# Approximate values from a learned model for known or invented materials (not first-principles results)

ML-r2SCAN+rVV10 predicts that Sc6O5 (C2/m) has a bare Drude plasma energy of 3.12 eV.
ML-DFT-r2SCAN predicts that Cu₅InIr₂NiRu₄Ti₃ (P4/mmm, no. 123) has a bare Drude plasma energy of 3.72 eV.
ML-DFT-r2SCAN predicts that RhGe8 (I4/mmm) has a bare Drude plasma energy of 5.29 eV.
ML-r2SCAN+rVV10 predicts that AuIn₆Mg₃SeSn₂ (R3̄m, no. 166) has a bare Drude plasma energy of 4.71 eV.
ML-DFT-r2SCAN gives Ag₂Ge₁₅Pt₉Sb (R3m, no. 160) a bare Drude plasma energy of 3.56 eV.
ML-DFT-r2SCAN gives Y2PaRu2 (Immm) a bare Drude plasma energy of 3.44 eV.
ML-DFT-r2SCAN gives Sb2Pt3Al4Ge (P-4m2) a bare Drude plasma energy of 4.52 eV.
ML-DFT-r2SCAN gives AlCa₄P (P2/c, no. 13) a bare Drude plasma energy of 1.41 eV.
ML-DFT-r2SCAN predicts that AgAu₆Cu₄ (I4̄2m, no. 121) has a bare Drude plasma energy of 6.63 eV.
ML-DFT-r2SCAN predicts that AlCo₂NiZn₂Zr₃ (Amm2, no. 38) has a bare Drude plasma energy of 2.79 eV.
ML-DFT-r2SCAN predicts that Co₂Ga₈Mn (Cmmm, no. 65) has a bare Drude plasma energy of 3.15 eV.
ML-DFT-r2SCAN gives Au₂Sr₃Ti₉ (Immm, no. 71) a bare Drude plasma energy of 1.92 eV.
ML-DFT-r2SCAN predicts that AlGe₂In₃Y₃ (P6̄2m, no. 189) has a bare Drude plasma energy of 2.84 eV.
ML-DFT-r2SCAN predicts that ScCoPtAl (F-43m) has a bare Drude plasma energy of 4.15 eV.
ML-DFT-r2SCAN predicts that Ni2RhSi (Fm-3m) has a bare Drude plasma energy of 4.83 eV.
ML-DFT-r2SCAN predicts that BHg₂La₂Pt₅ (P3, no. 143) has a bare Drude plasma energy of 3.09 eV.
ML-DFT-r2SCAN predicts that Au₄Bi₂Ge (P2₁/m, no. 11) has a bare Drude plasma energy of 4.40 eV.
ML-DFT-r2SCAN predicts that La5Se4 (R-3m) has a bare Drude plasma energy of 2.61 eV.
ML-DFT-r2SCAN gives Ag₇In₅La₄Pd₇Ru₁₆ (P4/mmm, no. 123) a bare Drude plasma energy of 3.18 eV.
ML-DFT-r2SCAN predicts that Cd₂GdHg (Cmcm, no. 63) has a bare Drude plasma energy of 4.11 eV.
ML-DFT-r2SCAN gives Y2Pd4GaSi3 (P-4m2) a bare Drude plasma energy of 5.05 eV.
ML-DFT-r2SCAN gives CaCoCuGa (F4̄3m, no. 216) a bare Drude plasma energy of 4.26 eV.
ML-DFT-r2SCAN predicts that MgNi₄Sn₂Y (P6̄m2, no. 187) has a bare Drude plasma energy of 5.11 eV.
ML-DFT-r2SCAN gives FeNiSn (I4̄m2, no. 119) a bare Drude plasma energy of 5.67 eV.
ML-DFT-r2SCAN gives Ba3SrSn4Pd4 (P21/c) a bare Drude plasma energy of 2.83 eV.
ML-DFT-r2SCAN predicts that Rh3Pt5 (P4/mmm) has a bare Drude plasma energy of 7.00 eV.
ML-DFT-r2SCAN gives Zn10Ag3Au3 (P-62m) a bare Drude plasma energy of 6.22 eV.
ML-DFT-r2SCAN predicts that Ce₄CuNi₂ (R3̄m, no. 166) has a bare Drude plasma energy of 2.59 eV.
ML-DFT-r2SCAN gives BeNi₄Si₂Sr (P1̄, no. 2) a bare Drude plasma energy of 4.13 eV.
ML-DFT-r2SCAN gives ZrFe4Zn (F-43m) a bare Drude plasma energy of 3.37 eV.
ML-DFT-r2SCAN predicts that Bi₂Pd₆Pt (C2/m, no. 12) has a bare Drude plasma energy of 3.94 eV.
ML-DFT-r2SCAN predicts that In₂Mg₁₀Mn₃Pt₂₅ (I4/mmm, no. 139) has a bare Drude plasma energy of 3.84 eV.